These calculated values have been blurred a little, so none is exact.

In this work, the valence band step from the second layer to the first layer for the junction between AlAs and In$_{0.4375}$Ga$_{0.5625}$P, (001) orientation, at the in-plane lattice constant of GaAs at the approximate HSE06 with spin–orbit coupling level is -0.01 eV.
The approximate r²SCAN number for the (0/+) donor level above the valence band of the vacancy-Mn pair (v$_\text{N}$–Mn$_\text{Ga}$) in gallium(III) nitride (GaN) is about 0.65 eV.
The E(Si site, 6th atomic layer of Si) − E(main interface site) that approximate r²SCAN assigns to thallium substituted for germanium or silicon at the interface of Si$_{0.5}$Ge$_{0.5}$ grown on Si(111) (incorporated dose: 1.95x10^14 at/cm2) (remark: the alloy is an ordered stand-in) is 0.2 eV.
In the case of diffusion of the Al$_\text{Rh}$-v$_\text{Rh}$ complex in metallic rhodium (Rh), the vacancy formation energy (VFE) from approximate r²SCAN is 1.99 eV.
The table lists the approximate r²SCAN (−/0) acceptor level above the valence band for Al on Ga's site next to Li on Ga's site in wurtzite GaN (P63mc) as about 0.62 eV.
The value we adopt for the approximate HSE migration barrier for 3D percolation of diffusion of the Mg$_\text{Ga}$-v$_\text{Ga}$ complex in gallium(III) antimonide (GaSb) (4- charge state) (remark: The guest and the vacancy have formal charges of one sign, so they may repel, and be kept together only by the definition; In r2SCAN a form with the empty site further from the guest, or the host further rearranged, lies up to 0.1 eV below the lowest compact form; The r2SCAN search in 128 sites also met a path whose top is at only about 1.6 eV) is about 1.82 eV.
At the approximate r²SCAN level, the (+/2+) double donor level above the valence band for the Be-Fe pair (Be$_\text{i}$–Fe$_\text{Ga}$) in gallium(III) nitride (GaN) is about 0.8 eV.
System: interstitial H (H$_\text{i}$) diffusion in lanthanum aluminum oxide (LaAlO$_3$) (R$\bar{3}$c, rhombohedral, 1- charge state); functional: approximate r²SCAN; barrier to migration along the (0 0 1) plane: 0.91 eV.
This section concerns the O-C pair (O$_\text{i}$–C$_\text{Si}$) in alpha-quartz silicon dioxide (P3$_2$21), whose metastable (−/0) acceptor level below the conduction band in approximate HSE is about 2.9 eV.
The approximate PBE0 value of the (0/+) donor level above the valence band for Fe on Ga's site next to Li on Ga's site in β-Ga2O3 (C2/m) is about 0.99 eV.
Approximate r²SCAN (−/2+) transition level above the valence band for F on O's site next to a vacancy of Sr in tetragonal SrTiO3 (I4/mcm) (remark: sensitive to the host's soft mode; the perfect host can distort, which the reference lacks; the host may rearrange around F_O–v_Sr(+2); a lower state of F_O–v_Sr(+2) may be missing): -0.03 eV.
With approximate HSE, the association energy for neutral pair from neutral constituents (positive if bound) for B on Si's site next to Ge on Si's site in 4H-SiC (P63mc) is about 0.21 eV.
Estimated metastable (0/+) donor level below the conduction band for the H-Re pair (H$_\text{i}$–Re$_\text{Mo}$) in 2H-molybdenum(IV) sulfide (approximate HSE): 1.28 eV.
System: a KPrS$_2$ (0001)/LuVO$_4$ (100) heterostructure (remark: 4f levels left out); functional: approximate r2SCAN+rVV10 with HSE06 band edges; valence band step from the substrate to the film: about 3.20 eV.
The association energy for neutral pair from neutral constituents (positive if bound) that approximate HSE assigns to the Sn-As pair (Sn$_\text{C}$–As$_\text{C}$) in cubic diamond (carbon) (remark: As_C–Sn_C(0) may not be converged) is about -2.92 eV.
